Q: What does ML-HSE06+SOC give for GaAs0.5Sb0.5/In0.375Ga0.625As on GaAs(001) (remark: this method failed a lab check)?
A: The ΔE_c (In0.375Ga0.625As relative to GaAs0.5Sb0.5) is -0.52 eV.

Task: estimate the ML-HSE06 hybrid DFT result for WSi in Pnma.
Answer: estimated bandgap energy 0.00 eV

Task: estimate the ML-GGA-PBEsol result for Cu23P6 in Fm-3m.
Answer: modulus of elasticity in shear 44.6 GPa

Task: estimate the ML-r2SCAN with HSE06 band edges result for Se on Al's site in AgAl5Se8 in F-43m (in the growth that favours it most) (remark: further charges may be stable).
Answer: ΔH_f (E_F = E_VBM + E_g/2) 1.40 eV

Q: What does an ML model of a dielectric-dependent hybrid+SOC give for the junction between β-(Al0.25Ga0.75)2O3 and β-Al1.25In0.5Ga0.25O3, strained to β-Ga2O3 (010) (remark: this method failed a lab check)?
A: The ΔE_c (β-Al1.25In0.5Ga0.25O3 relative to β-Al0.5Ga1.5O3) is -0.08 eV.

Task: estimate the ML-r2SCAN meta-GGA result for PtAu6Rh in P21/m.
Answer: formation energy per atom 0.06 eV atom⁻¹

Task: estimate the ML model of a dielectric-dependent hybrid+SOC result for Ba0.5Pb0.5SnO3/SrHfO3 on SrHfO3(001) (remark: this method failed a lab check).
Answer: ΔE_c (SrHfO3 relative to Ba0.5Pb0.5SnO3) 2.96 eV

Q: What does ML-HSE06 hybrid DFT give for Cs3Zn2PaO6 in P-3m1?
A: The optical dielectric constant is 3.30.

Task: estimate the ML-r2SCAN with HSE06 band edges result for H_i in Mg4CdS5 in I-4m2 (in the growth that favours it most) (remark: further charges may be stable).
Answer: ΔH_f (E_F = E_VBM + E_g/2) 1.71 eV

Task: estimate the ML-r2SCAN and r2SCAN+rVV10 result for SrY2Se4 in I-42d.
Answer: low-frequency dielectric constant 19.2

Q: What does ML-GGA-PBEsol give for the (100) surface of MnFe5Al4 in C2/m?
A: The vacuum work function is 4.51 eV.

Q: What does ML-r2SCAN on a learned potential's paths give for migration of the platinum vacancy in Nb2PtZn3 in P63/mmc (path: the easiest)?
A: The activation energy for migration is 2.26 eV.

Q: What does ML-HSE06+SOC give for Al0.8125Ga0.1875N/ZnO on In0.3125Al0.6875N(10−10) (remark: this method failed a lab check)?
A: The ΔE_c (ZnO relative to Al0.8125Ga0.1875N) is -1.16 eV.

Task: estimate the ML-r2SCAN+rVV10 with HSE06 band edges result for the monolayer HfS2/Au(100) interface (remark: this method failed a lab check).
Answer: Schottky barrier Φ_n 0.33 eV

Task: estimate the ML-r2SCAN+rVV10 with HSE06 band edges result for Al(111) on LaGaO3(120) (orthorhombic perovskite structure).
Answer: Schottky barrier Φ_n 1.71 eV

Task: estimate the ML-r2SCAN+rVV10 with HSE06 band edges result for the Na2Te(111)/InAs(110) heterointerface.
Answer: ΔE_v (Na2Te relative to InAs) -0.59 eV

Q: What does ML-r2SCAN meta-GGA give for amorphous Fe69B17Cu14 (remark: a learned potential made the glass; the modulus is about 15% above a fully relaxed glass's)?
A: The E-modulus is 155 GPa.

Task: estimate the ML-r2SCAN with HSE06's shift result for melt-quenched amorphous 68.4SiO2–19.1Lu2O3–12.5Al2O3 (mol%) (remark: a learned potential made the glass; this method failed a lab check).
Answer: estimated Tauc gap 6.28 eV

Q: What does ML-r2SCAN+rVV10 give for the monolayer WS2/Cu3Au(111) interface?
A: The unrelaxed interfacial cleavage energy is 0.71 J m-2.

Task: estimate the ML-r2SCAN+rVV10 with HSE06 band edges result for the Ca2Si(100)/MgF2(100) heterointerface, lattice match 3.
Answer: ΔE_v (Ca2Si relative to MgF2) 7.04 eV

Task: estimate the ML-r2SCAN meta-GGA result for a neutral W vacancy in WPt3 in P63/mmc (W-rich).
Answer: energy of formation 0.66 eV

Q: What does ML-r2SCAN+rVV10, quasi-harmonic to first order give for CuAlSSe in Pbcn?
A: The r²SCAN orientation-averaged coefficient of linear thermal expansion at 300 K is 8.9 ×10⁻⁶ K⁻¹.

Q: What does ML-r2SCAN+rVV10 give for melt-quenched amorphous 78.8SiO2–10.9P2O5–10.3Al2O3 (mol%) (remark: a learned potential made the glass)?
A: The gravimetric density is 2.29 g cm⁻³.

Q: What does an ML model of a dielectric-dependent hybrid+SOC give for the junction between BaSnO3 and Ba0.5Pb0.5Hf0.75Ge0.25O3, strained to BaSnO3 (001) (remark: this method failed a lab check)?
A: The ΔE_c (Ba0.5Pb0.5Hf0.75Ge0.25O3 relative to BaSnO3) is 2.37 eV.

Q: What does ML-r2SCAN, quasi-harmonic to first order give for Cu2GeO4 in I41/amd?
A: The r²SCAN orientation-averaged coefficient of linear thermal expansion at 300 K is 8.5 ×10⁻⁶ K⁻¹.

Task: estimate the ML-r2SCAN+rVV10 result for a NiO(100)/YNiSb(110) junction (remark: this method failed a lab check).
Answer: ideal work of separation (W_sep) 1.52 J m-2

Q: What does ML-r2SCAN meta-GGA give for Zr2Al6In3Pt6 in P4/m?
A: The ħω_p is 3.64 eV.

Q: What does ML-r2SCAN+rVV10 with HSE06 band edges give for Pnnm CrB4(101) on P21/c HfO2(11-1) (remark: this method failed a lab check)?
A: The Schottky barrier Φ_n is 1.87 eV.

Task: estimate the ML-GGA-PBEsol result for SrGa4TiN6 in Cm (remark: without LO-TO splitting).
Answer: top zone-centre optical mode 780 cm^-1

Task: estimate the ML-r2SCAN meta-GGA result for MgInNiSn in P-4m2.
Answer: modulus of elasticity in shear 30.6 GPa

Q: What does ML-r2SCAN+D3 give for melt-quenched amorphous Sb32Si24Se44 (remark: a learned potential made the glass)?
A: The estimated band gap excluding tail states is 1.44 eV.

Q: What does ML-r2SCAN+D4 give for Hf3TiPoTe in P4mm?
A: The compression modulus is 51.2 GPa.